{"compound": "Ga2BaS2Se2", "space_group": "P3", "method": "ML-r²SCAN and r²SCAN+rVV10", "optical dielectric constant": 5.32}
{"compound": "ordered In0.5Al0.5SeI0.5Br0.5", "space_group": "P3m1", "method": "ML-r²SCAN", "ion-clamped dielectric constant (r²SCAN)": 4.93}
{"compound": "C6Rb4Cu2Ta2S2", "space_group": "Ama2", "method": "ML-HSE", "optical dielectric constant": 4.88}
{"compound": "Ba4Sb2Te", "space_group": "Cc", "method": "ML-r²SCAN", "ion-clamped dielectric constant (r²SCAN)": 8.3}
{"compound": "AgPdSbS3", "space_group": "P212121", "method": "ML-r²SCAN", "ion-clamped dielectric constant (r²SCAN)": 11.9}
{"compound": "TiRb2O3", "space_group": "C2/m", "method": "ML-r²SCAN", "ion-clamped dielectric constant (r²SCAN)": 2.92}
{"compound": "Mg3Fr4H10", "space_group": "Cmce", "method": "ML-r²SCAN", "optical dielectric constant": 3.40}
{"compound": "Lu2Sr2O6H2Os", "space_group": "R-3m", "method": "ML-r²SCAN", "ion-clamped dielectric constant (r²SCAN)": 4.92}
{"compound": "Sc3Li5As2O10", "space_group": "P1", "method": "ML-HSE06, on the structure from r²SCAN+U", "optical dielectric constant": 3.78}
{"compound": "SrAlH5", "space_group": "Pnma", "method": "ML-r²SCAN", "optical dielectric constant": 4.05}
{"compound": "CaO2Cl3", "space_group": "P-1", "method": "ML-HSE", "optical dielectric constant": 2.75}
{"compound": "SnGaSbO6", "space_group": "Cmmm", "method": "ML-r²SCAN", "ion-clamped dielectric constant (r²SCAN)": 4.10}
{"compound": "Ag2SiO3", "space_group": "P2_1/m", "method": "ML-HSE", "optical dielectric constant": 3.85}
{"compound": "IrZnF6", "space_group": "R-3", "method": "ML-r²SCAN and HSE06", "optical dielectric constant": 2.66}
{"compound": "C9H4CoN2O4", "space_group": "C2/c", "method": "ML-HSE", "optical dielectric constant": 3.12}
{"compound": "TiNa2TeO6", "space_group": "R3", "method": "ML-HSE", "optical dielectric constant": 3.35}
{"compound": "Ca6TiO8", "space_group": "Fm-3m", "method": "ML-HSE06, on the structure from r²SCAN+rVV10", "ε_∞ (HSE06)": 3.40}
{"compound": "CsScH2P2O8", "space_group": "P2/c", "method": "ML-r²SCAN and HSE06", "optical dielectric constant": 2.57}
{"compound": "Sr6MnScFe6O18", "space_group": "P-1", "method": "ML-HSE", "optical dielectric constant": 4.81}
{"compound": "Ru2Hf2Y2N10O", "space_group": "P-1", "method": "ML-HSE", "optical dielectric constant": 8.7}
{"compound": "CrSiSb3Se2S6", "space_group": "P-1", "method": "ML-HSEsol", "optical dielectric constant": 8.2}
{"compound": "AlNa6Cs3B2S9", "space_group": "F-43m", "method": "ML-r²SCAN and r²SCAN+rVV10", "optical dielectric constant": 3.44}
{"compound": "Hf2ThZr4O14", "space_group": "I4/mmm", "method": "ML-HSE", "optical dielectric constant": 4.51}
{"compound": "YRbI4", "space_group": "C2/c", "method": "ML-r²SCAN", "optical dielectric constant": 3.43}
{"compound": "HfOSe", "space_group": "P4/nmm", "method": "ML-r²SCAN", "optical dielectric constant": 9.1}
{"compound": "In3Mg3Pb3Na2KSe12", "space_group": "P2/m", "method": "ML-r²SCAN", "optical dielectric constant": 8.3}
{"compound": "Hf2In2O7", "space_group": "Fd-3m", "method": "ML-r²SCAN", "optical dielectric constant": 4.76}
{"compound": "C5H5N2NaO4", "space_group": "P-1", "method": "ML-HSE", "optical dielectric constant": 2.75}
{"compound": "SnScRbO4", "space_group": "Pm", "method": "ML-r²SCAN", "optical dielectric constant": 3.41}
{"compound": "NiZnF6", "space_group": "R-3", "method": "ML-HSE", "optical dielectric constant": 3.25}
{"compound": "OsGaO4", "space_group": "C2/m", "method": "ML-r²SCAN", "ion-clamped dielectric constant (r²SCAN)": 8.5}
{"compound": "AcTlGePdF8", "space_group": "P2_1", "method": "ML-HSE", "optical dielectric constant": 2.69}